ML estimates

We ran ML-r2SCAN+rVV10 on the (Cu_O + O_Cu) defect complex in OCu [P1] (charge: 0) and found that its energy cost of swapping two nearby atoms is 5.20 eV.
When a rutile RuO₂(100)/cubic InP(110) junction is calculated with ML-r2SCAN+rVV10 (remark: this method failed a lab check), the work of separation per unit area is 1.50 J m-2.
When interstitial H in Bi14Mo5O36 [C2] is calculated with an ML model of the study of a defect (r2SCAN, against HSE06's band edges) (remark: further charges may be stable), the defect formation energy at mid-gap under the most favorable growth conditions is 0.15 eV.
When crystalline WC/a-SiO₂ is calculated with ML-DFT-r2SCAN (remark: a learned potential made the glass; this method failed a lab check), the effective workfunction Φ_eff is 4.24 eV.
We ran ML-DFT-r2SCAN on MoPd/a-HfSiO₄ (remark: a learned potential made the glass) and found that its unrelaxed W_sep is 0.89 J m-2.
When a neutral Zr vacancy in Ca3Ce2ZrP6 [C2/m] (Zr-rich) is calculated with ML-DFT-r2SCAN, the formation energy is 7.15 eV.
We ran ML-DFT-r2SCAN on Ni₃P₂Se₈ [P-3m1] and found that its shear elastic modulus is 8.9 GPa.
We ran ML-r2SCAN+D4 on CdC₂Br₂ [R-3m] and found that its shear elastic modulus is 22.3 GPa.